Surrogate-model predictions

Fm-3m CaF2(110) on R-3m CaCN2(01-12) by ML-predicted r2SCAN+rVV10 -> W_sep 1.1 J/m^2
cubic iron rhodium (100) deposited on hexagonal vanadium diboride (10-12) by ML-predicted r2SCAN+rVV10 -> W_sep 5.3 J/m^2
hexagonal yttrium disilicide (11-20) deposited on cubic rubidium hexachloroplatinate (110) by ML-predicted r2SCAN+rVV10 (remark: this method failed a lab check: work of separation) -> W_sep 0.6 J/m^2
orthorhombic gallium(111) deposited on tetragonal protactinium(110) by ML-predicted r2SCAN+rVV10 -> W_sep 2.7 J/m^2
copper(001)/diniobium carbide (0001) interface by ML-predicted r2SCAN+rVV10 (remark: this method has passed no lab check, and failed one on pairs that react) -> W_sep 4.2 J/m^2
tetragonal tantalum dioxide (110) deposited on tetragonal PaAs2(001) by ML-predicted r2SCAN+rVV10 -> W_sep 1.2 J/m^2
tetragonal zirconium silicon sulfide (001) deposited on cubic palladium(110) by ML-predicted r2SCAN+rVV10 -> W_sep 2 J/m^2
tetragonal Ta2Ni(211) deposited on tetragonal hafnium dihydride (101) by ML-predicted r2SCAN+rVV10 -> W_sep 3.6 J/m^2
cubic LiGa(111) deposited on cubic LaNi2(100) by ML-predicted r2SCAN+rVV10 -> W_sep 1.8 J/m^2
Fm-3m HfC(100) on Fm-3m NbN(100) by ML-predicted r2SCAN+rVV10 -> W_sep 4 J/m^2
cubic TbZn(111) deposited on trigonal erbium oxyselenide (0001) by ML-predicted r2SCAN+rVV10 (remark: this method failed a lab check: work of separation) -> W_sep 1.8 J/m^2
monoclinic Nb6C5(021) deposited on cubic PrMg(100) by ML-predicted r2SCAN+rVV10 -> W_sep 3.2 J/m^2
cubic yttrium antimonide (100) deposited on tetragonal tin dioxide (100) by ML-predicted r2SCAN+rVV10 (remark: this method failed a lab check: work of separation) -> W_sep 1 J/m^2
orthorhombic platinum digermanide (110) deposited on cubic Ba3SnO(100) by ML-predicted r2SCAN+rVV10 -> W_sep 1.7 J/m^2
cubic potassium(110) deposited on monoclinic strontium pyroborate (001) by ML-predicted r2SCAN+rVV10 (remark: this method failed a lab check: work of separation) -> W_sep 0.3 J/m^2
C2/m Ni3Sn4(100) on Immm K2PtS2(001) by ML-predicted r2SCAN+rVV10 (remark: this method failed a lab check: work of separation) -> W_sep 0.4 J/m^2
orthorhombic platinum digermanide (110) deposited on cubic palladium diarsenide (100) by ML-predicted r2SCAN+rVV10 -> W_sep 1.4 J/m^2
tin(100)/vanadium nitride (110) interface by ML-predicted r2SCAN+rVV10 (remark: this method has passed no lab check, and failed one on pairs that react) -> W_sep 1.7 J/m^2
Fm-3m Rh(100) on I41/amd ThSiO4(110) by ML-predicted r2SCAN+rVV10 (remark: this method failed a lab check: work of separation) -> W_sep 1.4 J/m^2
orthorhombic sodium magnesium fluoride (010) deposited on cubic lithium bromide (100) by ML-predicted r2SCAN+rVV10 -> W_sep 0.7 J/m^2
cubic lead telluride (111) deposited on tetragonal tin dioxide (100) by ML-predicted r2SCAN+rVV10 -> W_sep 0.5 J/m^2
TiAl(101) on HfSiO4(100) (zircon structure) by ML-predicted r2SCAN+rVV10 (remark: this method failed a lab check: a work of adhesion's change between two substrates) -> W_sep 1.2 J/m^2
tetragonal NbPd3(101) deposited on orthorhombic tantalum monoboride (010) by ML-predicted r2SCAN+rVV10 -> W_sep 5.4 J/m^2
hexagonal V2GaC(0001) deposited on cubic silver(111) by ML-predicted r2SCAN+rVV10 -> W_sep 3.6 J/m^2
orthorhombic V2B3(010) deposited on cubic silver phosphate (100) by ML-predicted r2SCAN+rVV10 (remark: this method failed a lab check: work of separation) -> W_sep 3.2 J/m^2
cubic lithium chloride (100) deposited on monoclinic magnesium metagermanate (110) by ML-predicted r2SCAN+rVV10 -> W_sep 0.5 J/m^2
orthorhombic LaRh(010) deposited on tetragonal Nb5Te4(110) by ML-predicted r2SCAN+rVV10 -> W_sep 1.2 J/m^2
cubic LaZn(100) deposited on cubic LaMg2(100) by ML-predicted r2SCAN+rVV10 -> W_sep 2.1 J/m^2
hexagonal vanadium phosphide (10-10) deposited on monoclinic lutetium pyrosilicate (110) by ML-predicted r2SCAN+rVV10 (remark: this method failed a lab check: work of separation) -> W_sep 0.6 J/m^2
cubic potassium(111) deposited on hexagonal Pt2Si3(0001) by ML-predicted r2SCAN+rVV10 -> W_sep 1.1 J/m^2
cubic scandium antimonide (100) deposited on cubic AuZn(110) by ML-predicted r2SCAN+rVV10 -> W_sep 1.3 J/m^2
trigonal tantalum hemicarbide (01-11) deposited on tetragonal zirconium dihydride (101) by ML-predicted r2SCAN+rVV10 -> W_sep 3 J/m^2